Estimates, from a fitted model

Table. ML-estimated modulus of rigidity [gigapascals].
Cd7Te2H2O14 | 36.2
Sc0.2Y0.8MnN | 83
Co2.54Al0.46O4 | 84
Na0.7Li0.3I | 9.3
ScTm (Pm-3m, No. 221) | 30.0
Lu5Co21P4 (P6/mmm, No. 191) | 70
Sb0.05Os0.95 | 229
PBO3 (Pnma) | 16.7
Sr1.47Y0.53CrReO6 | 82
Zr7In3Ni6 | 58
Ag0.8Pt0.2 (Im-3m, No. 229) | 41.4
VNiS (P63/mmc) | 68
Hf3SiC2 | 134
BaCS3 | 11.5
ZnGeSe2 | 19.5
PrSn2 | 31.4
CrGa2 | 45.8
Mn2S | 55
Ni0.7Ru0.3 | 101
SrSm2Al2S7 | 31.2
ordered Ba0.8Sr1.2Ge | 15.2
La3.9Sm0.1Si3 (I-43d, No. 220) | 30.0
Ti3InHfO | 67
Fe2.682Mn0.298O4 | 63